Machine-learning estimates, not calculations

## VIr<sub>3</sub>(111) covered by tetragonal YSi<sub>2</sub>(001)
ML-predicted r2SCAN+rVV10 results
work of separation per unit area: 4 J/m2

## Fm-3m Pb(100) on P63/mmc Zr3Al3C5(0001)
ML-predicted r2SCAN+rVV10 results
work of separation per unit area: 1.5 J/m2

## Pnma NiSi(011) on Pmn21 Cu2HgSiSe4(010)
ML-predicted r2SCAN+rVV10 results
remark: this method failed a lab check: work of separation
work of separation per unit area: 0.9 J/m2

## Na<sub>2</sub>HgO<sub>2</sub>(001) covered by CdF<sub>2</sub>(111)
ML-predicted r2SCAN+rVV10 results
work of separation per unit area: 0.5 J/m2

## YNiSb(110) covered by Mo(110)
ML-predicted r2SCAN+rVV10 results
remark: this method failed a lab check: work of separation
work of separation per unit area: 3.4 J/m2

## V<sub>3</sub>Si(100) covered by FeCo(110)
ML-predicted r2SCAN+rVV10 results
work of separation per unit area: 4.5 J/m2

## Im-3m Na(100) on P63/mmc Ta4AlC3(0001)
ML-predicted r2SCAN+rVV10 results
work of separation per unit area: 1.3 J/m2

## CaTiO<sub>3</sub>(100) covered by YScO<sub>3</sub>(100)
ML-predicted r2SCAN+rVV10 results
work of separation per unit area: 3 J/m2